Task: estimate the ML-DFT-r2SCAN result for La2Ni2Zn (space group Immm).
Answer: magnetisation 0.028 T